I$_{8}$NaRbTl$_{2}$ (P$\bar{3}$) | ML-r²SCAN+U+rVV10 shifted to the HSE06 gap | onset of direct absorption at 10 per μm 2.55 eV
BiIn$_{2}$Pu (P4/mmm) | ML-DFT-r2SCAN | least unscreened plasma energy over polarisations 3.19 eV
Ba$_{3}$GaNa$_{3}$P$_{4}$ (P6$_{3}$mc), T = 300 K | ML-DFT-r2SCAN | isochoric heat capacity 1.40 MJ/(m³ K)
GaIr$_{3}$Y$_{3}$ (Cmcm) | ML-DFT-r2SCAN | cohesive energy 6.14 eV/atom
In$_{3}$N$_{4}$Sc (R$\bar{3}$m) | ML-DFT-r2SCAN | hole Frohlich coupling 1.13
AlTe$_{3}$Ti$_{4}$ (Cmmm) | ML-r²SCAN+rVV10 | permittivity at 633 nm (ε1) 2.8
BiH$_{5}$Sr (C2/c) | ML-DFT-r2SCAN | hydrostatic bulk modulus 28 GPa
ZrNiSi2 (Pbam) | ML-DFT-r2SCAN | log moment slope with log volume 2.78